Please note that all values here are machine-learned estimates of the indicated method's results, not actual calculations or measurements. Some random noise has been added.

For the binding energy (positive if they attract) (between neutral defects) for a carbon–hydrogen defect pair (C_O–H_i) in anatase titanium(IV) oxide (I41/amd), the ML-HSE06 value is 2.67 eV.
Property: stepwise interstitial binding energy; system: a complex of one vacancy and three B on adjoining lattice sites in diamond-cubic germanium with a single O interstitial attached (remark: all defects neutral); ML-HSE06 value: 2.8 eV.
Method: ML-HSE06; property: pairing energy for neutral pair from neutral constituents (energy cost of separating the pair); structure: a vanadium interstitial next to a vanadium interstitial in diamond-cubic germanium; value: 2.1 eV.
The ML-r2SCAN result for the work of separation after relaxation of magnesium oxide (110) (rock salt type) coated with chromium(110), with 2.7 atoms/nm² of Mn at the boundary (remark: not checked against measurements) is 2.60 J/m2.
For the cumulative binding energy for a dopant-vacancy complex of composition Mg2Ga2V in Si-I (remark: all defects neutral), the ML-HSE06 value is 6.1 eV.
Note on H at an interstitial site where amorphous ErLaO3 meets silicon(001) (remark: an idealized interface; a learned potential made the glass): segregation energy (minimum dopant energy over interface sites minus its energy within the semiconductor) with ML-r2SCAN is -1.3 eV.
Based on ML-r2SCAN, the interface segregation energy (lowest-energy interface site minus semiconductor bulk site) for an interstitial Ag atom located at the silicon(110)/niobium boundary (remark: an idealized interface) is estimated at -1.74 eV.
If you need the complex binding energy (> 0 is attractive) for neutral defects for Ag on a lattice site neighboring Zr on a lattice site in C (Fd-3m, No. 227), ML-HSE06 gives 0.8 eV.
Within the ML-r2SCAN+rVV10 approximation, the work of separation (relaxed, with the impurity staying on whichever surface gives the lower energy) for the lanthanum(111)/vanadium monoboride (101) (CrB type) stack with a sheet density of 1.3e15 B atoms per cm² between the layers (remark: this method has passed no lab check, and failed one on pairs that react) takes the value about 3.79 J/m2.
For C on a host lattice site at the palladium monogermanide/germanium(001) interface (remark: an idealized interface), the interface segregation energy (referenced to the dopant inside the semiconductor, negative if the best interface site attracts it) expected from ML-r2SCAN is -0.8 eV.
ML-r2SCAN predicts the interface segregation energy (lowest-energy interface site minus semiconductor bulk site) for H at an interstitial site sitting between the zirconium monosilicide film and the germanium(110) surface (remark: an idealized interface) to be about -1.8 eV.
